# ML estimates

ML-HSE06 run on Sr2VO4Br (Pbcm) finished: predicted bandgap = 4.8 eV
ML-r2SCAN with HSE06 band edges run on NaTlSnO4 (Pnma), In-on-Sn substitution (In_Sn) (remark: further charges may be stable) finished: acceptor ionization energy (0/−) = 1.0 eV
ML-r2SCAN+rVV10 run on thorium nitride iodide (P4/nmm) finished: ΔHf = -2.1 eV/atom
ML-HSE06 + spin-orbit coupling run on gallium antimonide–In0.125Ga0.875As0.875P0.125 heterointerface (substrate: InAs(110)) (remark: this method failed a lab check) finished: conduction band discontinuity ΔEc (positive if higher in In0.125Ga0.875As0.875P0.125) = -1.0 eV
ML-r2SCAN+rVV10 run on CsTlAg2Cl4 (I-42m) finished: effective hole mass = 1.0 m0
ML-r2SCAN with HSE06's shift run on amorphous GeSiSb (atomic ratio Ge:Si:Sb = 9:27:64) (remark: a learned potential made the glass; this method failed a lab check) finished: predicted Tauc gap = 0.3 eV
ML-HSE06 run on Ga4As3P (P-43m), Ni-on-Ga substitution (Ni_Ga) (remark: further charges may be stable) finished: acceptor ionization energy (0/−) = 0.2 eV
ML-DD-RSH-CAM run on K2NiO2 (Pbcn), native K interstitial (K_i) (remark: further charges may be stable) finished: (+/0) donor level above the valence band = 4.5 eV
ML-r²SCAN run on Mg4TiMo3O12 (Cm) finished: high-frequency dielectric constant ε∞ (r2SCAN) = 5.5
ML-r²SCAN run on LaLu8Co7S16(S2)8 (Cm) finished: elastic shear modulus = 32 GPa
ML-HSE06+D3 run on LuCuS2 (P3m1) finished: total (electronic + ionic) dielectric constant = 13
ML-HSE06 + spin-orbit coupling run on InxGa1−xN (x = 0.0625)–AlxGa1−xN (x = 0.1875) heterointerface (substrate: AlN(10−10)) (remark: this method failed a lab check) finished: valence band discontinuity ΔEv (positive if higher in In0.0625Ga0.9375N) = 0.3 eV
ML-r²SCAN run on Sc6BiSb4 (Cmcm) finished: intraband plasma frequency = 1.8 eV
ML-r²SCAN run on SrMgF6 (C2/m) finished: CBM effective mass = 6 m0
ML-r²SCAN run on NiPdCu2 (120) (Pmc21) finished: γ_surf = 1.7 J/m^2
ML-r²SCAN run on MgFeTeO6 (0001) (P312) finished: γ_surf = 0.7 J/m^2
ML-r2SCAN+D4 run on FrLiAl4Sb2Se4 (P1) finished: bulk modulus B = 35 GPa
ML-PBEsol+U run on Pd3CoF8 (P1) finished: total (electronic + ionic) dielectric constant = 6.3
ML-r2SCAN with HSE06 band edges run on Ba2InO3F (P4/nmm), H interstitial (H_i), at the chemical potential limit most favorable to the defect (remark: further charges may be stable) finished: ΔHf (EF = E_VBM + Eg/2) = 0.8 eV
ML-r2SCAN+rVV10 run on NiMnF8 (R3) finished: CBM effective mass = 9 m0
ML-HSE06 + spin-orbit coupling run on InxAl1−xN (x = 0.1875)–In0.0625Al0.1875Ga0.75N heterointerface (substrate: In0.1875Al0.8125N(10−10)) (remark: this method failed a lab check) finished: conduction band discontinuity ΔEc (positive if higher in In0.0625Al0.1875Ga0.75N) = -0.2 eV
ML-r²SCAN run on amorphous Al–Si–La–O (23.7 at.% Al, 11.7 at.% Si, 2.3 at.% La and 62.3 at.% O) (remark: a learned potential made the glass) finished: predicted band gap including tail states = 4.3 eV
ML-HSE06 run on amorphous SiSbTeSe (atomic ratio Si:Sb:Te:Se = 20:22:54:4) (remark: a learned potential made the glass) finished: predicted Eg (without band tails) = 1.6 eV
an ML model of a learned potential run on amorphous SiSbSeS (atomic ratio Si:Sb:Se:S = 10:9:34:47) finished: specific mass = 3.1 g cm⁻³